Approximate values from a learned model (not calculations)

ML-r2SCAN meta-GGA run on In2AuBa6 (P21/c), neutral Au vacancy, gold chemical potential at its upper limit finished: formation energy E_f = 1.5 eV
ML-r2SCAN meta-GGA run on LaCu2Si2 (I4/mmm), neutral Cu vacancy, Cu-rich finished: formation energy E_f = 1.3 eV
ML-r2SCAN meta-GGA run on Rb2USnSe4 (P2/m), neutral Se vacancy, Se-rich finished: formation energy E_f = 3.2 eV
ML-r2SCAN meta-GGA run on Cr2SrTl2O8 (R-3m), neutral O vacancy, oxygen chemical potential at its upper limit finished: formation energy E_f = 3.6 eV
ML-r2SCAN meta-GGA run on TiGd2S5 (Pnma), neutral Ti vacancy, titanium chemical potential at its upper limit finished: formation energy E_f = 6.8 eV
ML-r2SCAN meta-GGA run on Sr2SiSe4 (I4/mmm), neutral Si vacancy, silicon chemical potential at its upper limit finished: formation energy E_f = 2.2 eV
ML-r2SCAN meta-GGA run on Sn5Ni6Tm3 (Immm), neutral Ni vacancy, nickel chemical potential at its upper limit finished: formation energy E_f = 0.5 eV
ML-r2SCAN meta-GGA run on CaAuEu2 (P4/mmm), neutral Au vacancy, gold chemical potential at its upper limit finished: formation energy E_f = 1.9 eV